Predictions of a model fitted to DFT for real and hypothetical materials (not simulated directly).

At the ML-r2SCAN+rVV10 level, amorphous tellurium boron oxynitride (Te0.95B0.05O1.136N0.559) (remark: a learned potential made the glass) shows a density of 5.26 g/cm³.
According to ML-r2SCAN+rVV10, a-Zr0.6Sr0.35Ge0.05O1.65 (remark: a learned potential made the glass) has a density of 4.95 g/cm³.
According to ML-r2SCAN+rVV10, a-La0.54Ti0.32Ta0.09Zr0.05O1.78 (remark: a learned potential made the glass) has a density of 5.83 g/cm³.
At the ML-r2SCAN+rVV10 level, a-La0.7Mg0.3O1.35 (remark: a learned potential made the glass) shows a density of 5.63 g/cm³.
According to ML-r2SCAN+rVV10, a-Al0.69Si0.28Mg0.03O1.63 (remark: a learned potential made the glass) has a density of 2.90 g/cm³.
At the ML-r2SCAN+rVV10 level, a-Te0.73Ge0.18In0.09 (remark: a learned potential made the glass) shows a density of 5.56 g/cm³.
At the ML-r2SCAN+rVV10 level, a-Te0.74Sb0.19Ge0.07 (remark: a learned potential made the glass) shows a density of 5.77 g/cm³.
At the ML-r2SCAN+rVV10 level, a-Si0.75La0.11Al0.1Zr0.04O1.9 (remark: a learned potential made the glass) shows a density of 2.90 g/cm³.
According to ML-r2SCAN+rVV10, a-Ga0.56Al0.44Ox (remark: a learned potential made the glass) has a density of 4.38 g/cm³.
At the ML-r2SCAN+rVV10 level, amorphous calcium silicon oxynitride (Ca0.54Si0.46O0.792N0.445) (remark: a learned potential made the glass) shows a density of 2.94 g/cm³.
According to ML-r2SCAN, amorphous Cu0.83Ni0.09B0.08 alloy (remark: a learned potential made the glass) has a density of 8.61 g/cm³.
According to ML-r2SCAN+rVV10, a-Se0.43S0.35Si0.19Ge0.03 (remark: a learned potential made the glass) has a density of 2.94 g/cm³.
According to ML-r2SCAN+rVV10, amorphous Sn74Hf17In9 oxide (remark: a learned potential made the glass) has a density of 7.09 g/cm³.
According to ML-r2SCAN+rVV10, a-La0.39Zr0.39Al0.11Hf0.11O1.75 (remark: a learned potential made the glass) has a density of 6.03 g/cm³.
According to ML-r2SCAN+rVV10, a-Se0.71S0.29 (remark: a learned potential made the glass) has a density of 3.59 g/cm³.
At the ML-r2SCAN+rVV10 level, a-In0.63Pb0.26Zn0.11O1.32 (remark: a learned potential made the glass) shows a density of 7.18 g/cm³.